Neural-network predictions (not first-principles results).

Task: estimate the ML-r²SCAN result for RbBa3TaO6 (No. 167).
Answer: electron effective mass m* 1.04 m_0

Task: estimate the ML-r2SCAN with HSE06 band edges result for a Tb substitutional on Sr in SrCsF6 (No. 166) (growth conditions giving the lowest defect formation energy) (remark: further charges may be stable).
Answer: E_form (EF at midgap) 0.25 eV

Task: estimate the ML-r²SCAN result for a single selenium impurity atom in bcc nickel.
Answer: solution energy referenced to the solute's elemental chemical potential 0.58 eV

Task: estimate the ML-r²SCAN result for MoGa2 (No. 139).
Answer: average linear thermal expansivity at T = 300 K 10.0 ppm/°C

Task: estimate the ML-HSE06 result for melt-quenched amorphous 57.5TeO2-14.9Al2O3-27.6MgO (mol%) (remark: a learned potential made the glass).
Answer: estimated Eg including tail states 3.83 eV

Q: What does ML-r2SCAN+rVV10 with HSE06 band edges give for an Au(100) contact to SnSe monolayer (remark: this method failed a lab check)?
A: The Ec − EF at the interface is 0.85 eV.

Q: What does ML-r²SCAN give for Rb4CdCo2H6O9 (No. 123)?
A: The electron effective mass m* is 4.5 m_0.

Task: estimate the ML-r²SCAN result for the (001) surface plane of Sb3Cd (No. 12).
Answer: electron work function 4.37 eV

Q: What does ML-r2SCAN+U+rVV10 give for the (100) surface of Ca2V4Re4O25 (C2/m) (from the bulk band edges)?
A: The ionisation energy is 6.28 eV.

Q: What does ML-r²SCAN give for a TiCu/ZnO(10-10) Schottky contact?
A: The specific interface energy γi is -2.39 J/m².

Q: What does ML-r2SCAN+U+rVV10 give for MnPdO4 (P2/m) (at 300 K)?
A: The lattice thermal conductivity κl in the absence of isotopic disorder is 62 W/(m·K).

Q: What does ML-r²SCAN give for Ti3Mn2Ag2Sb4 (No. 166)?
A: The formation energy is -0.27 eV per atom.

Q: What does ML-r2SCAN+rVV10 give for melt-quenched amorphous 63.3SnO2-13Al2O3-23.7GeO2 (mol%) (remark: a learned potential made the glass)?
A: The elastic modulus is 124 GPa.

Q: What does ML-r2SCAN+rVV10 give for CoPd2Bi6 (No. 12)?
A: The estimated bandgap energy is 0.00 eV.

Task: estimate the ML-HSE06 on a learned potential's paths result for Zn diffusing interstitially in Zn8TeSe7 (No. 216) (ion charge: 2, path: the easiest).
Answer: Em 0.58 eV

Q: What does ML-HSE06 give for CsNaSi2O5 (Pna21)?
A: The optical permittivity ε_opt is 2.36.